Machine-learning estimates, not calculations

{"formula": "AlN", "sg": "P63mc", "case": "B migration by the interstitial mechanism, wurtzite, charge +1", "xc": "ML-r²SCAN", "migration barrier [eV]": 1.24}
{"formula": "CdTe", "sg": "No. 216", "case": "Vac_{Cd}-mediated Mo_{Cd} diffusion, zinc-blende, doubly positive", "xc": "ML-estimated r²SCAN", "migration barrier [eV]": 1.59}
{"formula": "ZnS", "sg": "No. 216", "case": "Vac_{S}-mediated F_{S} diffusion, zinc-blende, singly positive", "xc": "ML-r²SCAN", "migration barrier [eV]": 2.5}
{"formula": "ZnTe", "sg": "No. 216", "case": "phosphorus hopping between interstitial positions, zinc-blende, net charge 0", "xc": "estimated r²SCAN", "migration barrier [eV]": 0.55}
{"formula": "GaP", "sg": "No. 216", "case": "cobalt hopping between interstitial positions, zinc-blende, doubly positive", "xc": "estimated HSE06", "migration barrier [eV]": 0.74}
{"formula": "HfO2", "sg": "No. 29", "case": "Vac_{Hf}-mediated Fe_{Hf} diffusion, polar orthorhombic, triply negative", "xc": "ML-predicted r²SCAN", "migration barrier [eV]": 2.78}
{"formula": "Rh", "sg": "No. 225", "case": "Vac_{Rh}-mediated P_{Rh} diffusion, fcc", "xc": "estimated r²SCAN", "migration barrier [eV]": 1.26}
{"formula": "Si", "sg": "No. 227", "case": "chromium hopping between interstitial positions, diamond-cubic, net charge 0", "xc": "surrogate r²SCAN", "migration barrier [eV]": 0.98}
{"formula": "BeO", "sg": "No. 186", "case": "Vac_{Be}-mediated Ti_{Be} diffusion, wurtzite, doubly negative", "xc": "ML-predicted r²SCAN", "migration barrier [eV]": 2.33}
{"formula": "MgO", "sg": "Fm-3m", "case": "Fe migration by the interstitial mechanism, rock-salt, charge +3", "xc": "ML-HSE06", "migration barrier [eV]": 0.86}
{"formula": "TaC", "sg": "No. 225", "case": "Vac_{C}-mediated Ni_{C} diffusion, rock-salt", "xc": "ML-r²SCAN", "migration barrier [eV]": 4.03}
{"formula": "In2O3", "sg": "No. 206", "case": "Vac_{In}-mediated As_{In} diffusion, bixbyite, singly negative", "xc": "estimated r²SCAN", "migration barrier [eV]": 2.61}
{"formula": "GaSb", "sg": "F-43m", "case": "W migration by the vacancy mechanism, zinc-blende, on Ga's site, paired with a vacancy of Ga, charge -1", "xc": "ML-predicted HSE06", "migration barrier [eV]": 1.99}
{"formula": "TaN", "sg": "No. 187", "case": "Vac_{N}-mediated Ti_{N} diffusion, WC-type", "xc": "estimated r²SCAN", "migration barrier [eV]": 4.63}
{"formula": "YF3", "sg": "Pnma", "case": "Co migration by the interstitial mechanism, orthorhombic, charge +1", "xc": "surrogate HSE06", "migration barrier [eV]": 1.32}
{"formula": "SiC", "sg": "No. 186", "case": "Vac_{C}-mediated O_{C} diffusion, 4H, doubly negative", "xc": "ML-estimated HSE06", "migration barrier [eV]": 3.94}
{"formula": "TiO2", "sg": "No. 136", "case": "iron hopping between interstitial positions, rutile, net charge +4", "xc": "surrogate r²SCAN", "migration barrier [eV]": 1.48}
{"formula": "SnO", "sg": "No. 129", "case": "Vac_{O}-mediated As_{O} diffusion, tetragonal, singly positive", "xc": "ML-predicted HSE06", "migration barrier [eV]": 1.85}
{"formula": "La2O3", "sg": "P-3m1", "case": "Ta migration by the vacancy mechanism, hexagonal, on La's site, paired with a vacancy of La, charge -1", "xc": "ML-estimated r²SCAN", "migration barrier [eV]": 2.14}
{"formula": "SnO2", "sg": "No. 136", "case": "iron hopping between interstitial positions, rutile, net charge +4", "xc": "ML-estimated r²SCAN", "migration barrier [eV]": 1.24}
{"formula": "ZnSe", "sg": "No. 216", "case": "Vac_{Zn}-mediated Y_{Zn} diffusion, zinc-blende, singly negative", "xc": "estimated r²SCAN", "migration barrier [eV]": 1.62}
{"formula": "C", "sg": "No. 227", "case": "silicon hopping between interstitial positions, diamond-cubic, net charge +4", "xc": "estimated r²SCAN", "migration barrier [eV]": 2.77}
{"formula": "Sc2O3", "sg": "No. 206", "case": "Vac_{Sc}-mediated Y_{Sc} diffusion, bixbyite, triply negative", "xc": "estimated r²SCAN", "migration barrier [eV]": 2.75}
{"formula": "GeO2", "sg": "P3121", "case": "Mo migration by the interstitial mechanism, α-quartz, charge +1", "xc": "ML-predicted r²SCAN", "migration barrier [eV]": 0.92}